| Crystal | Functional | Remark | W_sep [J m-2] |
|---|---|---|---|
| Au(111) deposited on W2C(101) (ζ-Fe2N structure) | ML-r2SCAN+rVV10 | this method failed a lab check | 2.96 |
| Ru(0001) deposited on TiN(001) (rock salt structure) | ML-r2SCAN+rVV10 | this method failed a lab check | 2.90 |
| RuAl(110) deposited on HfN(110) (rock salt structure) | ML-r2SCAN+rVV10 | this method failed a lab check | 3.77 |
| Nb(110) deposited on Mo-terminated Mo3Si(110) (A15 structure) | ML-r2SCAN+rVV10 | this method failed a lab check | 4.64 |
| CuPd(110) deposited on NaTaO3(120) (orthorhombic perovskite structure) | ML-r2SCAN+rVV10 | this method failed a lab check | 0.82 |
| Al3Sc(111) on NaTaO3(120) (orthorhombic perovskite structure) | ML-r2SCAN+rVV10 | this method failed a lab check | 0.99 |
| Sn(100) deposited on Al-terminated Nb2AlC(0001) (211 MAX structure) | ML-r2SCAN+rVV10 | this method failed a lab check | 1.87 |
| Ag(001) on LiTaO3(11−20) (lithium niobate structure) | ML-r2SCAN+rVV10 | this method failed a lab check | 0.73 |